Machine-learning estimates, not calculations

cubic InP (110)/tetragonal AgLaOS (102) junction
functional: estimated r2SCAN+rVV10
work of separation W_sep: 0.77 J/m^2

α-Pa (110)/cubic Fe₄N (111) junction
functional: estimated r2SCAN+rVV10
work of separation W_sep: 4.48 J/m^2

cubic CoGa (110)/cubic LaPt₂ (110) junction
functional: estimated r2SCAN+rVV10
work of separation W_sep: 2.96 J/m^2

tetragonal NbPd₃ (112)/body-centered tetragonal In (001) junction
functional: estimated r2SCAN+rVV10
work of separation W_sep: 2.48 J/m^2

fcc Rh (111)/cubic ZnSe (111)A junction
functional: estimated r2SCAN+rVV10
remark: this method failed a lab check: work of separation
work of separation W_sep: 1.56 J/m^2

orthorhombic CaAg (111)/hexagonal WC (101̄0) junction
functional: estimated r2SCAN+rVV10
work of separation W_sep: 2.39 J/m^2

rhombohedral NaTmS₂ (0001)/monoclinic ScTaO₄ (110) junction
functional: estimated r2SCAN+rVV10
work of separation W_sep: 0.56 J/m^2

C15 ScNi₂ (110)/hexagonal Ru (0001) junction
functional: estimated r2SCAN+rVV10
work of separation W_sep: 4.56 J/m^2

tetragonal LaOCl (001)/rhombohedral RbLaSe₂ (101̄4) junction
functional: estimated r2SCAN+rVV10
work of separation W_sep: 0.31 J/m^2

δ-NbN (100)/monoclinic Li₃TaO₄ (001) junction
functional: estimated r2SCAN+rVV10
remark: this method failed a lab check: work of separation
work of separation W_sep: 2.44 J/m^2

tetragonal MnIr (112)/cubic ScB₁₂ (110) junction
functional: estimated r2SCAN+rVV10
work of separation W_sep: 4.64 J/m^2

I4/mcm Zr2Ni(110) on Fd-3m Pd13Te3(111)
functional: estimated r2SCAN+rVV10
work of separation W_sep: 4.46 J/m^2

tetragonal CuAl₂ (101)/orthorhombic YGe (111) junction
functional: estimated r2SCAN+rVV10
work of separation W_sep: 1.97 J/m^2

hexagonal Dy (0001)/rhombohedral RbHoSe₂ (101̄4) junction
functional: estimated r2SCAN+rVV10
remark: this method failed a lab check: work of separation
work of separation W_sep: 1.18 J/m^2

Au (111)/MgTiO₃ (101̄4)
functional: estimated r2SCAN+rVV10
remark: this method failed a lab check: a work of adhesion's change between two substrates
work of separation W_sep: 0.68 J/m^2

WC-type ZrTe (101̄1)/α-Pa (101) junction
functional: estimated r2SCAN+rVV10
work of separation W_sep: 2.79 J/m^2

cubic LaPt₂ (100)/cubic AuZn (111) junction
functional: estimated r2SCAN+rVV10
work of separation W_sep: 2.68 J/m^2

orthorhombic Ca₃SiO (110)/rhombohedral YOF (011̄2) junction
functional: estimated r2SCAN+rVV10
work of separation W_sep: 0.79 J/m^2

cubic Cu₃Au (111)/rhombohedral Pt₃Te₄ (0001) junction
functional: estimated r2SCAN+rVV10
work of separation W_sep: 1.31 J/m^2

cubic SrTl (110)/C49 ZrSi₂ (021) junction
functional: estimated r2SCAN+rVV10
work of separation W_sep: 1.61 J/m^2

P4/mmm MnGa(001) on I-42d MgSiAs2(001)
functional: estimated r2SCAN+rVV10
remark: this method failed a lab check: work of separation
work of separation W_sep: 2.46 J/m^2

cubic RbCaF₃ (110)/cubic Cu₃TaSe₄ (110) junction
functional: estimated r2SCAN+rVV10
work of separation W_sep: 0.58 J/m^2

monoclinic Y₂Si₂O₇ (010)/cubic Ca₃SnO (110) junction
functional: estimated r2SCAN+rVV10
work of separation W_sep: 1.88 J/m^2

tetragonal TiAl (110)/tetragonal La₂O₂Te (102) junction
functional: estimated r2SCAN+rVV10
remark: this method failed a lab check: work of separation
work of separation W_sep: 1.17 J/m^2

hexagonal NbAu₂ (101̄0)/cubic YMg (111) junction
functional: estimated r2SCAN+rVV10
work of separation W_sep: 3.89 J/m^2

P6/mmm TaB2(10-12) on Pm-3m LaPd3(110)
functional: estimated r2SCAN+rVV10
work of separation W_sep: 3.52 J/m^2

Sr (001)/4H-structured SiC (101̄0)
functional: estimated r2SCAN+rVV10
remark: this method failed its lab check
work of separation W_sep: 2.22 J/m^2

cubic YH₂ (110)/orthorhombic TiSi (110) junction
functional: estimated r2SCAN+rVV10
work of separation W_sep: 2.06 J/m^2

L12 NbRh₃ (110)/orthorhombic SrSnO₃ (010) junction
functional: estimated r2SCAN+rVV10
remark: this method failed a lab check: work of separation
work of separation W_sep: 2.94 J/m^2

cubic NiMnSb (100)/hexagonal LaGa₂ (101̄2) junction
functional: estimated r2SCAN+rVV10
work of separation W_sep: 2.61 J/m^2

B2 HoRh (110)/orthorhombic Ca₂Si (100) junction
functional: estimated r2SCAN+rVV10
remark: this method failed a lab check: work of separation
work of separation W_sep: 1.37 J/m^2

cubic PdCu₃ (100)/kesterite Cu₂ZnSnS₄ (100) junction
functional: estimated r2SCAN+rVV10
remark: this method failed a lab check: work of separation
work of separation W_sep: 1.96 J/m^2